Estimated by a model fitted to DFT

bulk 2H-WSe₂, Cuᵢ migration, singly positive by ML-DFT-HSE06 → migration barrier 0.48 eV
zinc-blende CdTe, Beᵢ migration, doubly positive by ML-predicted DFT-HSE06 → migration barrier 0.65 eV